Estimated by a model fitted to DFT

[ML-HSE06] monoclinic ZrO2, complex of Al at a site normally held by Zr and Si occupying one Zr site at nearest-neighbour separation (remark: shallow levels aren't counted): transition level above valence band (-1/-3) = 5.05 eV
[ML-predicted HSE06] 4H-SiC, B_C substitution paired with a Mg_Si substitution (remark: shallow levels aren't counted): transition level above valence band (-2/-3) = 2.98 eV
[ML-predicted HSE06] cubic Sc2O3 (space group Ia-3), Fe on Sc's site next to a vacancy of O (remark: shallow levels aren't counted): location of ε(+2/+1) above the valence band edge = 2.35 eV
[estimated HSE06] alpha-Al2O3 (space group R-3c), Sr_Al-Cl_i pair: neutral complex dissociation energy = 3.22 eV
[surrogate HSE06] bixbyite In2O3, La on In's site next to Mg on In's site (remark: shallow levels aren't counted): ε(+1/0) − E_V = 0.66 eV
[ML-HSE06] 2H-WSe2, single C atom replacing W adjacent to an extra K atom between lattice sites: binding energy (positive if they attract) (C_W(-2) + K_i(+1) → C_W–K_i(-1)) = 1.22 eV
[estimated HSE06] hafnon (HfSiO4), La on Hf's site next to a vacancy of Hf (remark: shallow levels aren't counted): transition level above valence band (-1/-3) = 2.02 eV
[estimated HSE06] monoclinic HfO2 (space group P21/c), H atom at an interstitial site beside a Fe atom at an interstitial site: pair binding energy (Fe_i(+2) + H_i(+1) → Fe_i–H_i(+3)) = -0.25 eV
[ML-DFT-HSE06] monoclinic Ga2O3, pair made of interstitial vanadium and a substitutional Zr impurity at the Ga site: binding energy Eb for Zr_Ga• + vanadium_i•• → (Zr_Ga-vanadium_i)••• (> 0 is attractive) = -0.8 eV
[ML-predicted HSE06] zinc-blende GaP, complex of a nitrogen atom occupying a phosphorus site and a Se_P substitution: neutral complex dissociation energy = 0.04 eV
[ML-HSE06] SiGe, ordered as zinc blende (the real alloy is random), Cd on Ge's site next to interstitial Si: Fermi-level-dependent binding energy at mid-gap = 2.09 eV
[ML-predicted HSE06] zinc-blende GaSb (space group F-43m), carbon on the antimony site paired with manganese at a gallium site: binding energy, neutral complex from neutral partners = 0.1 eV
[ML-predicted HSE06] wurtzite ZnO, nearest-neighbour pair of substitutional Si on the Zn site and Ti occupying one Zn site (remark: shallow levels aren't counted): +4/+3 thermodynamic level below the CBM = 1.02 eV
[ML-predicted HSE06] wurtzite AlN, one La atom in place of a host Al atom as a nearest neighbour of Li occupying one Al site: binding energy evaluated at the conduction band's bottom = 0.27 eV
[surrogate HSE06] α-quartz SiO2, nearest-neighbor pair of an extra, interstitial sodium atom and a lithium interstitial: binding energy (positive if they attract) (Fermi level at the valence band's top) = -1.1 eV
[estimated HSE06] diamond-cubic Ge (space group Fd-3m), Sn_Ge-Ni_i complex: binding energy for Sn_Ge(0) + Ni_i(0) → Sn_Ge–Ni_i(0) = -0.03 eV
[surrogate r2SCAN] TaC (space group Fm-3m), Ge_C + V_C complex, rock-salt: long-range migration barrier = 4.5 eV
[ML-HSE06] silicon, first-neighbour pair formed by the Au_Si substitutional defect and the Pt-on-Si substitution (remark: shallow levels aren't counted): E(0/-1) − E_VBM = 0.57 eV
[ML-predicted HSE06] zinc-blende ZnSe, Si on Zn's site next to Si on Zn's site: binding energy of the pair in charge state +2 = 0.58 eV
[ML-r2SCAN] WS2 (space group P63/mmc), Sc atom at an interstitial site carrying total charge +3, bulk 2H: migration barrier = 1.21 eV
[ML-predicted HSE06] rhombohedral LaAlO3, Ti_Al-Co_i pair (remark: shallow levels aren't counted): +3/+2 ionization level above the VBM = 2.26 eV
[ML-estimated HSE06] beta-Si3N4 (space group P63/m), P at a Si site next to a Cr interstitial: binding energy for E_F pinned at the conduction band's bottom = 1.45 eV
[ML-HSE06] h-BN (space group P63/mmc), interstitial Mn next to interstitial Ni (remark: shallow levels aren't counted): distance of the +3/+2 level below the conduction band = 4.87 eV
[estimated HSE06] zinc-blende InP (space group F-43m), Hf occupying one In site in the first coordination shell of Mn at an interstitial site: binding energy associated with Hf_In(+1) + Mn_i(+2) → Hf_In–Mn_i(+3) = -0.56 eV
[estimated r2SCAN] MgO, Cd_i [+2], rock-salt: activation energy for migration = 1.06 eV
[ML-predicted HSE06] CaF2 (space group Fm-3m), I_F-Nb_Ca pair: binding energy (attraction positive) for I_F(0) + Nb_Ca(+3) → I_F–Nb_Ca(+3) = 1.31 eV
[ML-HSE06] GeO2 (space group P42/mnm), Mo migration by the interstitial mechanism, rutile, charge +2: migration energy = 1.79 eV
[surrogate HSE06] rutile SnO2 (space group P42/mnm), complex of a Mg atom occupying a Sn site and Si in place of one Sn atom: reaction energy gain for Mg_Sn(-2) + Si_Sn(0) → Mg_Sn–Si_Sn(-2) = 0.27 eV
[ML-predicted HSE06] Hf0.5Zr0.5O2 in hafnia's polar orthorhombic form, with Hf and Zr in alternate (001) planes, one C atom in place of a host O atom and one Co atom in an interstitial position side by side (remark: shallow levels aren't counted): energy of the +1/0 transition below the conduction band bottom = 2.53 eV
[ML-HSE06] fluorite CeO2, nearest-neighbour configuration of a single As atom replacing O and a single Mo atom replacing Ce: binding energy (positive if they attract) (As_O(-1) + Mo_Ce(+2) → As_O–Mo_Ce(+1)) = 1.65 eV
[surrogate HSE06] 2H-MoS2, Al on Mo's site next to C on S's site: binding energy (positive if they attract) (Al_Mo(-2) + C_S(-1) → Al_Mo–C_S(-3)) = -0.17 eV
[ML-predicted HSE06] rutile TiO2, interstitial Fe adjacent to the Ga-on-Ti substitution: pair binding energy at total charge +1 = 0.37 eV